CHf$_{4}$O$_{2}$Sc (space group P6$_{3}$/mmc), (10$\bar{1}$2) slab | ML-r²SCAN | surface energy σ 1.86 J/m²
Ba$_{3}$Ca$_{4}$Se$_{15}$Sr$_{8}$ (space group P1) | ML-r2SCAN+rVV10 (remark: without LO-TO splitting) | top zone-centre optical mode 207 cm^-1